crystal  symmetry  theory  g(EF) [per eV per atom]
MgZr5Si3  No. 193  ML-r2SCAN meta-GGA  0.639